Estimates, from a fitted model

Columns: ML-estimated average volume per atom [Å^3]; ML-estimated formation enthalpy [eV/atom]
U2Cr2Sn: 19.57 -0.13
Ba6Na2Pa2P2O17: 15.56 -3.3
Rb3UC5Se5N5O2: 24.6 -0.55
Na2UCl4O4: 21.1 -2.0
BaUP2O8: 13.60 -3.2
Cs2ThP2O8: 17.75 -3.0
Yb2ThS6: 21.3 -2.0
Cs2UCr0.92Nb0.08I2O12: 18.58 -1.7
Np-Au-Sn compound NpAu3Sn7: 23.9 -0.27
U2Co12As7: 13.48 -0.44
PaZnCoHO5: 10.86 -2.3
plutonium bismuth telluride (PuBiTe): 29.9 -1.1
Zr-Th-Al compound Zr0.15Th0.85Al: 24.6 -0.45
U-Tl compound UTl: 26.1 -0.03
potassium plutonium molybdenum oxide (KPuMo2O8): 15.43 -2.5
LiRbS3U: 25.4 -1.7
Np9H30Cl9O3Sb2: 14.18 -1.0
UAl2N: 16.00 -0.75
strontium uranium oxide (SrU2O7): 15.32 -3.3
Th-Tl-W compound ThTl3W: 24.6 -0.02
ThGeTe: 26.4 -1.1
Np2Ba5Co2ZrO15: 14.51 -3.0
yttrium uranium iridium oxide (Y2UIr2O10): 12.43 -2.6
potassium neptunium uranium selenide (KNp1.92U0.08Se6): 27.0 -1.3
uranium copper oxide (U2Cu3O8): 13.67 -2.3
Ca2UNiO6: 12.52 -3.0
PuSbSe: 25.5 -1.4
cerium uranium oxide (Ce6UO12): 15.37 -3.8
USe4Br5: 31.4 -0.78
CsCO2U6: 21.6 -0.9